According to ML-r2SCAN, non-crystalline ITZO (In:Zn:Sn = 43:33:24) (remark: a learned potential made the glass) has a DC dielectric constant of 15.3.
According to ML-r²SCAN with HSE06's shift, amorphous Fe63K37 oxynitride with 16% N (remark: a learned potential made the glass; this method failed a lab check) has an estimated Tauc gap of 3.52 eV.
According to ML-r2SCAN, Sc3In3SbPd5 (space group P1) has an estimated energy gap of 0.00 eV.
At the ML-r²SCAN+rVV10 level, Mo (100)/monolayer MoTe2 shows an unrelaxed W_sep of 2.05 J m-2.
At the ML-r²SCAN+rVV10 with HSE06 band edges level, P63/mmc Mg(0001) on P3121 Te(10-10) (remark: this method failed a lab check) shows an n-type Schottky barrier of 0.25 eV.
According to ML-HSE06+SOC, the interface of AlxGa1−xAs (x = 0.0625) with In0.1875Al0.3125Ga0.5As, (001) orientation, at the in-plane lattice constant of GaAs0.75P0.25 (remark: this method failed a lab check) has a valence band lineup (first layer measured from the second layer) of 0.05 eV.
At the ML-r²SCAN+rVV10 with HSE06 band edges level, the RbAu (110)/orthorhombic CsPbBr3 (010) interface shows a valence band lineup (film measured from the substrate) of 1.14 eV.
According to ML-r2SCAN, Ga2 Pd1 Se4 (space group P21/c) (remark: without LO-TO splitting) has an ω_max(Γ) of 293 cm-1.